Rough figures, taken from calculations and perturbed at random

At the approximate HSE06 level, the F-on-N substitution paired with Cd substituting for Ga at nearest-neighbour distance in wurtzite GaN shows a +1/-1 ionization level above the VBM of 3.11 eV.

According to approximate HSE06, a La_Zr substitution paired with yttrium substituting for zirconium in baddeleyite (ZrO2) has a 0/-2 level, VBM-referenced of 0.99 eV.

According to approximate HSE06, interstitial Cr atoms, q = +3 in β-Ga2O3 (unpaired electrons: 3) (remark: In r2SCAN a form with the displaced host atom further from the guest, or the host further rearranged, lies up to 0.3 eV below the lowest compact form; By the program's test, r2SCAN's top is a crossing of two electronic states, and not a smooth saddle) has a migration barrier (along [0 0 1]) of 1.06 eV.

At the approximate HSE06 level, the V_Ti-H_i complex in anatase (TiO2) (remark: the host may rearrange around v_Ti–H_i(+1)) shows a charge transition level (+1/-3) below the conduction band minimum of 1.95 eV.

At the approximate HSE06 level, a single Ga atom replacing Si adjacent to the Mn_i defect in diamond cubic Si (Fd-3m) shows a ε(+1/0) − E_V of 1.08 eV.

According to approximate HSE06, the nearest-neighbour configuration of substitutional Ge on the Si site and C substituting for Si in 4H-SiC has a binding energy of the neutral pair of 0.11 eV.

At the approximate HSE06 level, the oxygen vacancy beside substitutional nitrogen on the oxygen sublattice in bixbyite Sc2O3 shows an energy of the +2/+1 transition above the valence band top of 1.66 eV.

At the approximate HSE06 level, C on N's site next to interstitial H in β-Si3N4 (P63/m) shows a stabilization energy of the pair in C_N(-1) + H_i(-1) → C_N–H_i(-2) of -0.39 eV.

According to approximate HSE06, the Ga_Al-H_i pair in θ-Al2O3 has a neutral binding energy of 0.09 eV.

According to approximate HSE06, the F_O substitutional defect directly beside Ge on the Y sublattice in bixbyite Y2O3 has a binding energy for F_O(-1) + Ge_Y(-1) → F_O–Ge_Y(-2) of 1.29 eV.

At the approximate HSE06 level, a vacancy on the O sublattice directly beside the Si monovacancy in zircon, ZrSiO4 (remark: v_O–v_Si can rearrange into a lower defect; v_Si(0) can rearrange into a lower defect; the host may rearrange around v_Si(0); v_Si can rearrange into a lower defect) shows a neutral complex dissociation energy of 5.73 eV.

At the approximate HSE06 level, the nearest-neighbour configuration of the Y-on-Hf substitution and Sr substituting for Hf in ferroelectric orthorhombic HfO2 (remark: the host may rearrange around Sr_Hf–Y_Hf(+1)) shows a +1/0 level relative to the VBM of 1.11 eV.